Estimates, from a fitted model

For each compound: ML-estimated fundamental band gap [electron-volts]; ML-estimated thermal conductivity [W/(m K)]; ML-estimated Debye temperature [K]
magnesium metaphosphate | 8.50, 5.5, 616
Pr3CrO7 | 1.43, 1.5, 382
Hf0.57Ti0.43CuO3 | 2.34, 2.6, 414
Ge0.49Pb0.51Se | 0.79, 0.68, 165
K4MgHg3Ge6Te18 | 1.09, 0.47, 133
GdClS | 3.41, 1.4, 252
Rb8VAu3O4 | 1.58, 0.9, 147
BaPrCuSe3 | 1.90, 1.0, 218
Si3Ag6Sn2Se9S2 | 1.69, 0.22, 171
EuS0.2Se0.8 | 1.98, 2.4, 231
Na3Ni3As2I15 | 1.59, 0.64, 122
RbMn0.82Co0.18Bi | 0.22, 1.4, 134
Sr3Al6WSe2S12 | 2.91, 1.1, 288
Tl0.06K0.94Si2Se4 | 2.40, 1.1, 170
Ba1.4496Sr0.3624H2.618Br (P-3m1) | 3.02, 1.6, 237
AsNaPbS3 | 1.97, 0.62, 194
CdGaInSe4 | 2.12, 1.7, 205
Cu1.04Zn1.96InS4 | 2.05, 5.1, 309
Al2SnGeSe6 | 1.81, 1.0, 206
Na2In2SnS6 | 2.65, 1.4, 200
LaZn3Sb3 | 0.07, 1.9, 238
Ba2GeTe4 | 1.07, 0.70, 143
Cu2Zr0.94Sn0.06SeS2 | 1.16, 1.2, 245
NaEuGeS4 | 1.85, 1.5, 227